Machine-learning estimates, not calculations

At the ML-estimated r²SCAN+rVV10 level, Ag(001) deposited on ZrO2(110) (polar orthorhombic hafnia structure) (remark: this method failed a lab check: a work of adhesion's change between two substrates) shows a W_sep of 0.92 J m⁻². At the ML-estimated r²SCAN+rVV10 level, P63/mmc Sr(10-10) on Fm-3m ZrB12(110) shows a W_sep of 2.74 J m⁻². According to ML-estimated r²SCAN+rVV10, the cubic HfIr3(111)/hexagonal Co(10-10) interface has a W_sep of 4.61 J m⁻². According to ML-estimated r²SCAN+rVV10, the monoclinic Pt5Se4(001)/hexagonal ZrTe(11-20) interface has a W_sep of 1.52 J m⁻². At the ML-estimated r²SCAN+rVV10 level, the hexagonal K3Bi(0001)/monoclinic SrAl4O7(100) interface shows a W_sep of 0.81 J m⁻². At the ML-estimated r²SCAN+rVV10 level, the tetragonal MoSi2(101)/tetragonal YB4(110) interface shows a W_sep of 3.08 J m⁻². According to ML-estimated r²SCAN+rVV10, the hexagonal TaGe2(0001)/hexagonal Y5Ge3(0001) interface has a W_sep of 2.63 J m⁻². According to ML-estimated r²SCAN+rVV10, the monoclinic CuAl(001)/hexagonal Co(10-10) interface has a W_sep of 3.42 J m⁻². At the ML-estimated r²SCAN+rVV10 level, Sr(001) deposited on PtCoO2(01−12) (delafossite structure) (remark: this method has passed no lab check, and failed one on pairs that react) shows a W_sep of 2.22 J m⁻². According to ML-estimated r²SCAN+rVV10, Pm-3n Nb3Pt(110) on C2221 Y3TaO7(100) (remark: this method failed a lab check: work of separation) has a W_sep of 2.56 J m⁻². At the ML-estimated r²SCAN+rVV10 level, the hexagonal Zr(10-10)/hexagonal Tm(10-11) interface shows a W_sep of 2.75 J m⁻². At the ML-estimated r²SCAN+rVV10 level, the trigonal Ta2C(0001)/cubic HfRu(110) interface shows a W_sep of 4.85 J m⁻². At the ML-estimated r²SCAN+rVV10 level, Cmcm ScGe2(021) on Ibam V6Si5(011) shows a W_sep of 2.56 J m⁻². At the ML-estimated r²SCAN+rVV10 level, the cubic Au(110)/cubic PrB6(111) interface shows a W_sep of 1.78 J m⁻². According to ML-estimated r²SCAN+rVV10, Cmcm YGe(010) on Pm-3m BaSnO3(100) (remark: this method failed a lab check: work of separation) has a W_sep of 3.07 J m⁻². At the ML-estimated r²SCAN+rVV10 level, the hexagonal TiSe(10-10)/orthorhombic Sc2Te3(001) interface (remark: this method failed a lab check: work of separation) shows a W_sep of 0.48 J m⁻².